Zr3Co4Sb2As2 in I-42m by ML-DFT (r2SCAN) → hole mass (in the ab plane) 1.31 m_e
Cs3BaPb2F9 in P-3m1 by ML-DFT (r2SCAN) → hole mass (in the ab plane) 0.81 m_e